A fitted model's guesses for possibly hypothetical materials (not first-principles results):

With an ML model of the study of a defect (r2SCAN+rVV10, against HSE06's band edges), we obtain for Nb_In in CdInPS (space group #160) (remark: further charges may be stable) a defect formation enthalpy at mid-gap EF under the growth conditions most favourable to the defect of 2.17 eV.
With ML-r2SCAN with HSE06 band edges, we obtain for Zr on Sr's site in Sr2ZrO4 (space group Pbam) (in the growth that favours it most) (remark: further charges may be stable) a defect formation enthalpy with the Fermi energy at midgap of -2.09 eV.
With ML-r2SCAN with HSE06 band edges, we obtain for Se vacancy in BaTeSe3 (space group P21/m) (in the growth that favours it most) (remark: further charges may be stable) a defect formation enthalpy with the Fermi energy at midgap of 0.58 eV.
With ML-r2SCAN+rVV10 with HSE06 band edges, we obtain for Sm_Ca in LiCa4GaAs4 (space group #8) (in the growth that favours it most) (remark: further charges may be stable) a defect formation enthalpy with the Fermi energy at midgap of 0.50 eV.
With ML-r2SCAN with HSE06 band edges, we obtain for In_Zn in Zn3AgTe2F17 (space group #148) (in the growth that favours it most) (remark: further charges may be stable) a defect formation enthalpy with the Fermi energy at midgap of 0.66 eV.
With ML-r2SCAN with HSE06 band edges, we obtain for K_Ba in Ba2CaWO6 (space group #87) (in the growth that favours it most) (remark: further charges may be stable) a defect formation enthalpy with the Fermi energy at midgap of -0.08 eV.
With ML-r2SCAN+rVV10 with HSE06 band edges, we obtain for Li_Cd in HgCd2Te2Se (space group #36) (in the growth that favours it most) (remark: further charges may be stable) a defect formation enthalpy with the Fermi energy at midgap of 0.33 eV.
With ML-r2SCAN with HSE06 band edges, we obtain for Sc_Mg in SrMgF4 (space group #36) (in the growth that favours it most) (remark: further charges may be stable) a defect formation enthalpy with the Fermi energy at midgap of -2.39 eV.
With ML-r2SCAN with HSE06 band edges, we obtain for Na on O's site in Bi3(TeO6)(AlO3) (space group P63) (in the growth that favours it most) (remark: further charges may be stable) a defect formation enthalpy with the Fermi energy at midgap of 2.40 eV.
Calculations on C on N's site in (NO2)AsF6 (space group C2/m) with an ML model of the study of a defect (r2SCAN+rVV10, against HSE06's band edges, with one trapped carrier's self-interaction removed) (remark: further charges may be stable) yield a defect formation enthalpy at mid-gap EF under the growth conditions most favourable to the defect of 3.06 eV.
With an ML model of the study of a defect (r2SCAN+rVV10, against HSE06's band edges), we obtain for Mn_In in Lu2In3P5 (space group #14) (remark: further charges may be stable) a defect formation enthalpy at mid-gap EF under the growth conditions most favourable to the defect of 0.51 eV.
With ML-r2SCAN with HSE06 band edges, we obtain for As_P in ZnP2 (space group #14) (in the growth that favours it most) (remark: further charges may be stable) a defect formation enthalpy with the Fermi energy at midgap of 0.07 eV.